{"formula": "Li3TaPd3S4", "sg": "P-43m", "case": "(100) slab", "xc": "an ML model of the study of adsorption in HSE06 (starting from r2SCAN+rVV10's structures)", "energy of sulfur adsorption with the Heyd–Scuseria–Ernzerhof (HSE06) functional [eV]": -0.05}
{"formula": "Zn3InSr", "sg": "Pm-3m", "case": "(100) slab", "xc": "ML-r2SCAN", "r²SCAN adsorption energy of H [eV]": -0.18}